crystal & theory & interface energy per unit area [J m⁻²] \\
\hline
CdTe (001) covered by Tm & ML-r2SCAN meta-GGA & -1.6 \\
α-Ga$_{2}$O$_{3}$ (0001) covered by AgZn & ML-r2SCAN meta-GGA & 0.8 \\
ZrSi2 on ZnO(10-10) & ML-r2SCAN meta-GGA & -1.5 \\
InGaAs$_{2}$ (001) covered by YPt$_{3}$ & ML-r2SCAN meta-GGA & 0.3 \\
AlP (001) covered by Hf$_{2}$Ga & ML-r2SCAN meta-GGA & 0.3 \\
La5Si3 on GaP(110) & ML-r2SCAN meta-GGA & -1.0 \\
β-Ga$_{2}$O$_{3}$ (010) covered by Ni$_{4}$B$_{3}$ & ML-r2SCAN meta-GGA & 1.7 \\
Hf3Rh5 on In2AsP(001) & ML-r2SCAN meta-GGA & 0.7 \\
AlAs (001) covered by Lu & ML-r2SCAN meta-GGA & -1.8 \\
Ru on β-Ga2O3(-201) & ML-r2SCAN meta-GGA & 2.8 \\
Ge (001) covered by Hf & ML-r2SCAN meta-GGA & -0.9 \\
InAlAs$_{2}$ (001) covered by ZrGa$_{2}$ & ML-r2SCAN meta-GGA & 0.5 \\
InGaAs$_{2}$ (001) covered by VIr & ML-r2SCAN meta-GGA & 1.2 \\
Pd2Ga on InAs(001) & ML-r2SCAN meta-GGA & 0.8 \\
AlGaAs$_{2}$ (001) covered by FeB$_{4}$ & ML-r2SCAN meta-GGA & 1.9 \\
Pt3Zn on β-Ga2O3(001) & ML-r2SCAN meta-GGA & 1.7 \\